Estimates for ideal, clean interfaces

Q: What does estimated r²SCAN+rVV10 give for cubic LaRu<sub>2</sub> (111) on rhombohedral LaAlO<sub>3</sub> (0001) (remark: this method failed a lab check: work of separation)?
A: The work of separation is 1.85 J/m².

Task: estimate the estimated r²SCAN+rVV10 result for face-centered cubic Au (111) on CuAu-type NbIr (100).
Answer: work of separation 3.68 J/m²

Q: What does estimated r²SCAN+rVV10 give for 1T-PtTe<sub>2</sub> (0001) on hexagonal TaB<sub>2</sub> (10-12)?
A: The work of separation is 1.58 J/m².

Q: What does estimated r²SCAN+rVV10 give for P63/mmc Ho(10-11) on P63/mmc Hf(0001)?
A: The work of separation is 2.89 J/m².

Task: estimate the estimated r²SCAN+rVV10 result for cubic ThN (100) on tetragonal NbPd<sub>3</sub> (112).
Answer: work of separation 2.75 J/m²

Q: What does estimated r²SCAN+rVV10 give for tetragonal TiAl (001) on body-centered cubic Ag<sub>3</sub>PO<sub>4</sub> (100) (remark: this method failed a lab check: work of separation)?
A: The work of separation is 4.18 J/m².

Task: estimate the estimated r²SCAN+rVV10 result for Fd-3m LaRh2(111) on R-3m Bi(01-12).
Answer: work of separation 2.2 J/m²

Task: estimate the estimated r²SCAN+rVV10 result for cubic LaTe (100) on cubic NaBr (100) (remark: this method failed a lab check: work of separation).
Answer: work of separation 0.31 J/m²

Task: estimate the estimated r²SCAN+rVV10 result for NaCl-type NaI (100) on orthorhombic AlGaN<sub>2</sub> (010) [wurtzite (10-10)].
Answer: work of separation 0.43 J/m²

Task: estimate the estimated r²SCAN+rVV10 result for bcc Cs (110) on orthorhombic GeAsSe (001) (remark: this method failed a lab check: work of separation).
Answer: work of separation 0.68 J/m²

Q: What does estimated r²SCAN+rVV10 give for hexagonal ZnO (11-20) on orthorhombic SrSnO<sub>3</sub> (001)?
A: The work of separation is 1.42 J/m².

Task: estimate the estimated r²SCAN+rVV10 result for P-31m Ta2N(11-2-1) on C2/m TaSb2(10-1).
Answer: work of separation 2.17 J/m²

Q: What does estimated r²SCAN+rVV10 give for orthorhombic As<sub>2</sub>O<sub>5</sub> (100) on cubic CsPbBr<sub>3</sub> (100)?
A: The work of separation is 0.89 J/m².

Q: What does estimated r²SCAN+rVV10 give for tetragonal CuAl<sub>2</sub> (101) on M-GdNbO<sub>4</sub> (110) (remark: this method failed a lab check: work of separation)?
A: The work of separation is 1.1 J/m².

Task: estimate the estimated r²SCAN+rVV10 result for hexagonal Zr<sub>5</sub>Ge<sub>3</sub> (10-10) on antifluorite Na<sub>2</sub>O (110) (remark: this method failed a lab check: work of separation).
Answer: work of separation 2.27 J/m²

Task: estimate the estimated r²SCAN+rVV10 result for tetragonal ZrSiSe (001) on orthorhombic Hf<sub>3</sub>AlN (001).
Answer: work of separation 1.68 J/m²

Q: What does estimated r²SCAN+rVV10 give for Pm-3m VTc(100) on I4/mmm In(101)?
A: The work of separation is 3.19 J/m².

Q: What does estimated r²SCAN+rVV10 give for Ga (010) bonded to N-terminated TaN (10−12) (tungsten carbide structure) (remark: this method has passed no lab check, and failed one on pairs that react)?
A: The work of separation is 1.77 J/m².

Q: What does estimated r²SCAN+rVV10 give for hexagonal PtSn (10-10) on A15 Nb<sub>3</sub>Au (100)?
A: The work of separation is 3.18 J/m².

Q: What does estimated r²SCAN+rVV10 give for hexagonal Sc<sub>5</sub>Si<sub>3</sub> (0001) on cubic GaAs (111)A (remark: this method failed a lab check: work of separation)?
A: The work of separation is 2.51 J/m².

Task: estimate the estimated r²SCAN+rVV10 result for cubic SrMg (100) on Cu3Au-type HfIr<sub>3</sub> (100).
Answer: work of separation 3.81 J/m²

Task: estimate the estimated r²SCAN+rVV10 result for Cu3Au-type HfIr<sub>3</sub> (111) on rhombohedral PdCoO<sub>2</sub> (01-15).
Answer: work of separation 3.06 J/m²

Task: estimate the estimated r²SCAN+rVV10 result for MgCu2-type YNi<sub>2</sub> (111) on cubic MgS (100) (remark: this method failed a lab check: work of separation).
Answer: work of separation 1.45 J/m²

Q: What does estimated r²SCAN+rVV10 give for monoclinic Ni<sub>5</sub>Ge<sub>3</sub> (110) on orthorhombic InGaN<sub>2</sub> (010) [wurtzite (10-10)] (remark: this method failed a lab check: work of separation)?
A: The work of separation is 2.74 J/m².

Q: What does estimated r²SCAN+rVV10 give for Ta (110) bonded to WSi<sub>2</sub> (001) (molybdenum disilicide structure) (remark: this method has passed no lab check, and failed one on pairs that react)?
A: The work of separation is 4.6 J/m².

Q: What does estimated r²SCAN+rVV10 give for P-421c Pd4Se(100) on Cmce KO(110) (remark: this method failed a lab check: work of separation)?
A: The work of separation is 1.11 J/m².

Q: What does estimated r²SCAN+rVV10 give for Fm-3m LaMg3(110) on Fd-3m La2Zr2O7(110) (remark: this method failed a lab check: work of separation)?
A: The work of separation is 0.88 J/m².

Q: What does estimated r²SCAN+rVV10 give for P63/mmc Nb2AlC(0001) on F-43m AgI(110) (remark: this method failed a lab check: work of separation)?
A: The work of separation is 1.86 J/m².

Q: What does estimated r²SCAN+rVV10 give for tetragonal AgAlS<sub>2</sub> (103) on cubic AlAs (110)?
A: The work of separation is 1.11 J/m².

Q: What does estimated r²SCAN+rVV10 give for Fm-3m LaMg3(100) on I-42m Cu2WS4(001) (remark: this method failed a lab check: work of separation)?
A: The work of separation is 1.27 J/m².

Q: What does estimated r²SCAN+rVV10 give for C49 ZrSi<sub>2</sub> (021) on body-centered cubic Li (110)?
A: The work of separation is 1.95 J/m².

Q: What does estimated r²SCAN+rVV10 give for cubic YIr<sub>2</sub> (110) on antifluorite K<sub>2</sub>S (110) (remark: this method failed a lab check: work of separation)?
A: The work of separation is 1.33 J/m².